Estimated by a model fitted to DFT

Calculations on the Co (10-10) [P63/mmc]/NiTe2 (0001) [P-3m1] interface with ML-r²SCAN+rVV10 yield a work of separation of 1.95 J/m2.
Calculations on Fm-3m ThGe(100) on P-62m Pd2Ge(10-10) with ML-r²SCAN+rVV10 yield a work of separation of 2.52 J/m2.
Calculations on R-3m As(0001) on F-43m BP(100) with ML-r²SCAN+rVV10 (remark: this method failed a lab check: work of separation) yield a work of separation of 1.7 J/m2.
With ML-r²SCAN+rVV10, we obtain for the BaNbO3 (100) [Pm-3m]/WC (11-20) [P-6m2] interface a work of separation of 2.88 J/m2.
Calculations on an AgMg (110) coating on polar orthorhombic hafnia-structured ZrO2 (110) with ML-r²SCAN+rVV10 (remark: this method failed a lab check: a work of adhesion's change between two substrates) yield a work of separation of 1.28 J/m2.
With ML-r²SCAN+rVV10, we obtain for I4/mcm Cr5B3(112) on P-3m1 Mg3Nb6O11(10-10) (remark: this method failed a lab check: work of separation) a work of separation of 2.93 J/m2.
With ML-r²SCAN+rVV10, we obtain for the CsICl2 (01-12) [R-3m]/ZnGeP2 (101) [I-42d] interface a work of separation of 0.61 J/m2.
Calculations on the TiSi2 (010) [Fddd]/NbGe2 (0001) [P6222] interface with ML-r²SCAN+rVV10 yield a work of separation of 3.72 J/m2.
With ML-r²SCAN+rVV10, we obtain for P63/mmc Lu(0001) on Cmcm Y3Ge4(001) a work of separation of 2.39 J/m2.
Calculations on Fm-3m Rh(100) on P4/mmm CuAu(110) with ML-r²SCAN+rVV10 yield a work of separation of 4.14 J/m2.
With ML-r²SCAN+rVV10, we obtain for the ZrC (100) [Fm-3m]/MnSb (10-10) [P63/mmc] interface a work of separation of 1.59 J/m2.
With ML-r²SCAN+rVV10, we obtain for the SrNbO3 (101) [Pnma]/ZnIn2Se4 (100) [I-4] interface (remark: this method failed a lab check: work of separation) a work of separation of 1.21 J/m2.